| compound | space group | case | theory | remark | acceptor ionization energy (0/−1) [eV] |
|---|---|---|---|---|---|
| IrNd<sub>3</sub>O<sub>6</sub> | R-3 | Ir-on-Nd antisite defect | ML-r²SCAN with HSE06 band edges | further charges may be stable; 4f levels left out | 1.1 |
| ordered In<sub>0.75</sub>Al<sub>0.25</sub>As | P-43m | Si dopant on an In site | ML-r²SCAN+rVV10 with HSE06 band edges | further charges may be stable | 1.4 |
| BiGaIr₂S₆ | P2₁/m | Mn-on-Ir substitution | ML-r²SCAN with HSE06 band edges | further charges may be stable | 0.5 |
| O<sub>9</sub>Sr<sub>4</sub>Ta<sub>2</sub> | P6<sub>3</sub>/m | Li dopant on a Sr site | ML-r²SCAN with HSE06 band edges | further charges may be stable | 1.4 |
| O<sub>6</sub>ScY<sub>3</sub> | Cmc2<sub>1</sub> | Mg dopant on an Y site | ML-hybrid DFT (HSE06) | further charges may be stable | 0.9 |
| CCdO<sub>3</sub> | R-3c | N dopant on an O site | ML-hybrid DFT (HSE06) | further charges may be stable | 2.5 |
| Y3Au3Bi4 | I-43d | Eu on Y's site | ML-r²SCAN+rVV10 with HSE06 band edges | further charges may be stable | 0.2 |
| Bi<sub>2</sub>O<sub>10</sub>Se<sub>3</sub> | C2/c | Cl dopant on an O site | ML-hybrid DFT (HSE06) | further charges may be stable | 3.2 |
| BeGeN<sub>2</sub> | Pna2<sub>1</sub> | B dopant on a Ge site | ML-hybrid DFT (HSE06) | further charges may be stable | 0.7 |
| Ca<sub>12</sub>La<sub>5</sub>N<sub>18</sub>ScZr<sub>3</sub> | P1 | Mg dopant on a Sc site | ML-r²SCAN with HSE06 band edges | further charges may be stable | 0.2 |
| MnSe<sub>5</sub>Zn<sub>4</sub> | R3m | Li dopant on a Mn site | ML-DD-RSH-CAM | further charges may be stable | 0.4 |